Machine-learning estimates, not calculations

Im-3m Fe(100)/I4/mmm MoSi2(101) interface by ML-predicted r2SCAN+rVV10 -> work of separation 4.08 J/m²
R-3m Bi(01-12)/Pbcm PbO(100) interface by ML-predicted r2SCAN+rVV10 (remark: this method failed a lab check: work of separation) -> work of separation 0.29 J/m²